Output of a DFT surrogate:

Compound  Symmetry  System  Functional  Energy of formation [eV]
UCuSn  #194  neutral uranium vacancy (V_U), U-rich  ML-r²SCAN  1.96
Cu2HgSnSSe3  #8  neutral copper vacancy (V_Cu), Cu-rich  ML-r²SCAN+rVV10  0.41